Rough figures, taken from calculations and perturbed at random

wurtzite GaN, one Mn atom in place of a host Ga atom adjacent to Si on the Ga sublattice; approximate HSE06; binding energy of the neutral pair: 1.9 eV
Hf0.5Zr0.5O2 in hafnia's polar orthorhombic form, with Hf and Zr in alternate (001) planes, Mg at a Hf site beside Al on the Zr site; approximate HSE06 (remark: the host may rearrange around Al_Zr–Mg_Hf(0); the host may rearrange around Al_Zr–Mg_Hf(-1); Al_Zr–Mg_Hf can rearrange into a lower defect); 0/-1 charge-state transition energy above the VBM: 1.72 eV
bixbyite Y2O3, nearest-neighbor pair of a H_i interstitial and a N atom occupying an O site; approximate HSE06; energy released by the reaction N_O(-1) + H_i(-1) → N_O–H_i(-2): -0.58 eV
silicon, Au_Si substitutional defect immediately neighbouring Na at an interstitial site; approximate HSE06; E(-1/-2) − E_VBM: 1.31 eV
InGaZnO4 [P2/m], Li on Zn's site next to Zn on Ga's site, an ordered alloy; approximate HSE06; association energy for Li_Zn(0) + Zn_Ga(0) → Li_Zn–Zn_Ga(0): 0.27 eV
monoclinic ZrO2, substitutional Ca on the Zr sublattice next to substitutional Cl on the O sublattice; approximate HSE06 (remark: the host may rearrange around Ca_Zr–Cl_O(+1)); transition level for +1/-1 relative to the VBM: 1.9 eV
NiSi2, P on Si moving with a neighbouring V_Si, fluorite-type; approximate r2SCAN; energy barrier for diffusion (excluding formation) (in all three dimensions): 1.77 eV
zinc-blende GaAs, C_As-Cu_Ga complex; approximate HSE06; E(-2/-3) − E_VBM: 0.71 eV
polar orthorhombic HfO2 [Pca21], C_O-Sr_Hf pair; approximate HSE06; binding energy (positive if they attract) (between neutral defects): 5.79 eV
α-quartz SiO2, complex of S at a site normally held by O and the Si monovacancy at nearest-neighbour separation; approximate HSE06 (remark: S_O–v_Si(-4) may not be converged; v_Si(-4) may not be converged); fixed-charge binding energy for S_O(0) + v_Si(-4) → S_O–v_Si(-4): 1.83 eV
bulk 2H-WS2, C_S-V_W pair; approximate HSE06 (remark: v_W(-3) may not be converged); binding energy with the Fermi level at the conduction band's bottom: -0.7 eV
α-Al2O3, substitutional Hf on the Al site next to the Si-on-Al substitution; approximate HSE06; transition level for +2/0 relative to the VBM: 5.94 eV
2H-MoS2, 1NN complex of substitutional P on the S site with substitutional W on the Mo site; approximate HSE06; binding energy for P_S(-1) + W_Mo(0) → P_S–W_Mo(-1): -0.01 eV
hafnon, HfSiO4, Ti occupying one Hf site in the first coordination shell of a single O vacancy; approximate HSE06; fixed-charge binding energy for Ti_Hf(0) + v_O(0) → Ti_Hf–v_O(0): 0.21 eV
GeO2 [P3121], migration of interstitial titanium, α-quartz, charge +2; approximate HSE06 (remark: At the highest saddle the closed shell isn't the lowest electronic state); rate-limiting migration barrier (in all three dimensions): 2.21 eV
4H-SiC, Mg-on-Si substitution immediately neighbouring one O atom in an interstitial position; approximate HSE06; binding energy (Fermi level at the valence band's top): 1.44 eV